Neural-network predictions for real and hypothetical materials (not calculations).

Crystal	Symmetry	Functional	Incompressibility [GPa]
Ca₅Si₇	P6̄2m	ML-r²SCAN	59